Rough figures, taken from calculations and perturbed at random

1. 2H-AlN, nearest-neighbour pair of Zr occupying one Al site and substitutional Ge on the Al site: approximate HSE06 (remark: the host may rearrange around Ge_Al–Zr_Al(-2)) reaction energy gain for Ge_Al(-1) + Zr_Al(-1) → Ge_Al–Zr_Al(-2) 0.96 eV
2. Hf0.5Zr0.5O2 in hafnia's polar orthorhombic form, with Hf and Zr in alternate (001) planes, carbon substituting for oxygen beside a carbon atom occupying an oxygen site: approximate HSE06 (remark: the host may rearrange around C_O–C_O(+8); C_O–C_O(+8) may not be converged; the host may rearrange around C_O(+4); a level of C_O–C_O may be missing) binding energy (attraction positive) for C_O(+4) + C_O(+4) → C_O–C_O(+8) -0.89 eV
3. HfO2 (space group Pca21), Sr-on-Hf substitution as a nearest neighbour of the La_Hf substitutional defect: approximate HSE06 (remark: the host may rearrange around La_Hf–Sr_Hf(0)) binding energy with pair and constituents neutral -0.17 eV
4. HfSiO4 (space group I41/amd), first-neighbour pair formed by the H interstitial and the La-on-Hf substitution: approximate HSE06 fixed-charge binding energy (q = +2) 0.14 eV
5. monoclinic ZrO2 (space group P21/c), Cl_O-O_i complex: approximate HSE06 (remark: Cl_O–O_i(0) has rearranged away from the named sites) neutral complex dissociation energy 2.17 eV
6. α-Al2O3 (space group R-3c), nearest-neighbor pair of a Hf_Al substitution and F on the O site: approximate HSE06 binding energy (positive if they attract) (F_O(+1) + Hf_Al(0) → F_O–Hf_Al(+1)) 0.71 eV
7. β-Ga2O3, Fe substituting for Ga and Mg at a site normally held by Ga on neighbouring sites: approximate HSE06 binding energy (positive if they attract) (Fe_Ga(0) + Mg_Ga(0) → Fe_Ga–Mg_Ga(0)) 0.34 eV
8. 2H-WS2 (space group P63/mmc), vacant S site in the first coordination shell of the N_S substitutional defect: approximate HSE06 charge-conserving binding energy for N_S(0) + v_S(0) → N_S–v_S(0) 0.55 eV
9. wurtzite ZnO, empty Zn lattice site adjacent to Ag substituting for Zn: approximate HSE06 pair binding energy at total charge -1 0.57 eV
10. h-BN (space group P63/mmc), N vacancy in the first coordination shell of one Al atom in place of a host B atom: approximate HSE06 energy gain upon Al_B(0) + v_N(0) → Al_B–v_N(0) 3.04 eV
11. wurtzite GaN (space group P63mc), Zn at a Ga site beside Ge on the Ga site: approximate HSE06 binding energy for all-neutral constituents 3.58 eV
12. zinc-blende CdTe (space group F-43m), nearest-neighbour pair of substitutional P on the Te site and the As_Te substitutional defect: approximate HSE06 binding energy when E_F lies at mid-gap -0.36 eV